Estimates, from a fitted model

For each compound: ML-estimated band gap [eV]; ML-estimated Debye temperature θ_D [K]; ML-estimated bulk modulus [gigapascals]
EuCa2Sb2 = 1.04, 220, 36
CoCuS2 = 0.62, 330, 100
Sn0.2Si0.8O2 = 6.05, 560, 80
RbMg4V3O12 = 3.26, 530, 90
TlGaP2Se6 = 2.13, 160, 24
CuNd3O7Sn = 2.69, 380, 140
KGaTe2 = 1.65, 160, 20
K0.72Na0.28AsSe2 = 1.92, 170, 17
V6Ni3S2O24 = 2.13, 470, 71
K2Hf0.99Re0.01Br6 = 3.47, 140, 14
TlSiCuO4 = 2.48, 310, 73
ZnSc2Te3.84O0.16 = 0.63, 210, 43
NbCu3Te0.17O3.83 = 1.84, 300, 90
Sn0.9Ca0.1S = 1.21, 230, 36
CsGeI2.94Cl0.06 (space group R3m) = 1.67, 120, 14
Rb3Sm3Ge3PtS14 = 2.17, 230, 33
ZrSe0.63S1.37 (space group P-3m1) = 1.52, 250, 38
K3Co6ClO10 = 1.93, 330, 60
Rb2Re3Se3O16 = 3.12, 220, 27
HfEr2S5 = 1.44, 300, 90
Ho4Co(BiS5)2 = 1.07, 250, 64
NbS2F = 1.42, 270, 30
KMgCoO3 = 1.75, 390, 71
YbSi2SbO8 = 3.93, 520, 140